Provenance: each value below was estimated by a machine-learned model emulating the named method, and none was calculated or measured. Some random noise has been added.

If you need the pair binding energy (energy of the isolated neutral defects minus that of the neutral pair) for substitutional Ga and Na at a site normally held by Si side by side in silicon, ML-estimated HSE06 gives 0.7 eV.
In ML-estimated HSE06, the binding energy (energy released when two neutral defects form a neutral pair) associated with a single W atom replacing Si with one S atom in place of a host Si atom as its nearest neighbour in silicon is 2.3 eV.
Evaluating the pair dissociation energy (energy needed to split the neutral pair into isolated neutral defects) for Ag at a site normally held by Ge directly beside the Ag_i defect in SiGe, ordered as zinc blende (the real alloy is random) with ML-estimated HSE06 gives about 1.8 eV.
ML-estimated HSE06 pairing energy (isolated neutral defects minus neutral pair, positive if bound) for germanium with Li at an interstitial site sitting right next to one Re atom in place of a host Ge atom: 1.0 eV.
The ML-estimated HSE06 defect-defect binding energy for the 1NN complex of one S atom in an interstitial position with one Mg atom in place of a host Si atom in SiGe (remark: all defects neutral) is about 1.24 eV.
In ML-estimated HSE06, the neutral-interstitial binding energy associated with one Ti atom in an interstitial position bound to a single B3V defect in silicon is 4.15 eV.
At the ML-estimated HSE06 level, the neutral-pair binding energy (positive when the pair is more stable than its separate neutral parts) for a complex of the C-on-Ge substitution and C substituting for Ge at nearest-neighbour separation in germanium is about -0.8 eV.
Applied to the 1NN complex of Pt occupying one Ge site with interstitial N in Ge, ML-estimated HSE06 gives the association energy (energy released on pairing, with all species neutral) as about 1.3 eV.
With the ML-estimated HSE06 functional, the neutral-interstitial binding energy for Si containing interstitial Zn attached to the Sn3V complex works out to 2.97 eV.
The value we adopt for the ML-estimated HSE06 capture energy (drop in energy on adding one neutral interstitial to the neutral cluster) of an interstitial Zr atom bound to the vacancy-dopant cluster Ga4V in Si is 2.0 eV.
The ML-estimated HSE06 data give the binding energy for the 1NN complex of interstitial Ta with Nb at a site normally held by Si in SiGe, ordered as zinc blende (the real alloy is random) (remark: all defects neutral) as about 1.56 eV.
With exchange and correlation described by ML-estimated HSE06, the neutral-pair binding energy for the nearest-neighbour configuration of Co at an interstitial site and the N-on-Si substitution in SiGe is 1.38 eV.
For the nearest-neighbour pair of an extra Al atom between lattice sites and an interstitial Al atom in silicon, ML-estimated HSE06 gives the binding energy (energy released when two neutral defects form a neutral pair) as 1.3 eV.
If ML-estimated HSE06 is used for the Mn_i defect and Sn substituting for Si side by side in SiGe (F-43m) (remark: all defects neutral), the resulting binding energy is about 0.03 eV.
Our ML-estimated HSE06 estimate of the pair stabilization energy (energy saved by combining two neutral defects into a neutral complex) for the 1NN complex of substitutional Ru on the Si site with the Bi_Si substitutional defect in SiGe, ordered as zinc blende (the real alloy is random) is 1.4 eV.
This section concerns a vacant site bordered by two C and one As in substitutional positions in Ge (Fd-3m), whose total neutral-cluster binding energy in ML-estimated HSE06 is about 1.9 eV.
